Surrogate-model predictions for known or invented materials (not calculations):

[ML-r²SCAN] Sr16GeSi7O32 (P1): high-frequency dielectric constant ε∞ = 3.03
[ML-r²SCAN and r²SCAN+rVV10] FrK5I6 (C2/m): high-frequency dielectric constant ε∞ = 2.79
[ML-r²SCANh] Po8Pt4Se3S9 (Pnma): high-frequency dielectric constant ε∞ = 14.5
[ML-HSE] Zn2GaV3O8 (R-3): high-frequency dielectric constant ε∞ = 4.34
[ML-r²SCAN] C14H9NOS (P3m1): clamped-ion permittivity ε∞ computed with the r2SCAN functional = 3.29
[ML-HSE] Sr3TeO4 (Cmmm, no. 65): high-frequency dielectric constant ε∞ = 3.92
[ML-r²SCAN] Sc4HfNa2RaO10 (P21, no. 4): clamped-ion permittivity ε∞ computed with the r2SCAN functional = 4.05
[ML-r²SCAN+U and HSE06] Mg3MoO8H3 (P21/m, no. 11): high-frequency dielectric constant ε∞ = 2.89
[ML-r²SCAN] BiZnYF8 (C2/m, no. 12): high-frequency dielectric constant ε∞ = 2.50
[ML-HSE] Mg3SiSb6TeO12 (C2/m, no. 12): high-frequency dielectric constant ε∞ = 5.34
[ML-r²SCAN] Mg3Zr2O7 (Cmcm): high-frequency dielectric constant ε∞ = 3.96
[ML-r²SCAN] TaLuO4 (P2/c, no. 13): clamped-ion permittivity ε∞ computed with the r2SCAN functional = 4.39
[ML-HSE] CeBa2O4 (R-3c, no. 167): high-frequency dielectric constant ε∞ = 3.99
[ML-r²SCAN] Zn2Lu2O5 (Pnma, no. 62): clamped-ion permittivity ε∞ computed with the r2SCAN functional = 3.95
[ML-HSE] Ge2WO6 (P42/mnm): high-frequency dielectric constant ε∞ = 4.96
[ML-r²SCAN and r²SCAN+rVV10] Sn2CaSe3 (Immm, no. 71): high-frequency dielectric constant ε∞ = 16.8
[ML-HSE] Cs3BiS4 (Pnma): high-frequency dielectric constant ε∞ = 3.65
[ML-r²SCAN] Al3NaSb2Te4 (P21/c, no. 14): clamped-ion permittivity ε∞ computed with the r2SCAN functional = 7.61
[ML-HSE] V4CdMg3F16 (Imm2, no. 44): high-frequency dielectric constant ε∞ = 2.24
[ML-HSE] RaCaV2As2H16O4 (P1): high-frequency dielectric constant ε∞ = 3.15
[ML-r²SCAN and r²SCAN+rVV10] PdAg3Ti3SI3O22 (Imm2, no. 44): high-frequency dielectric constant ε∞ = 5.24
[ML-r²SCAN] Ac6Ba3Te8Se4 (P-1, no. 2): high-frequency dielectric constant ε∞ = 6.22
[ML-HSE] FeAgSe2 (I-42d, no. 122): high-frequency dielectric constant ε∞ = 8.7
[ML-r²SCAN] BiSr2SbO6 (R-3, no. 148): high-frequency dielectric constant ε∞ = 4.64